## rhombohedral Sc₈Se₉ in R-3m, neutral Vac_{Se}, at the Se-rich extreme
ML-r2SCAN+rVV10 results
formation energy E_f: 4.28 eV